Calculated results with some random noise added

1. m-HfO2, Si in place of one Hf atom beside C in place of one O atom: approximate HSE06 (remark: C_O–Si_Hf(+6) has rearranged away from the named sites; C_O–Si_Hf(+6) may not be converged) position of the +6/+4 level above the VBM 2.64 eV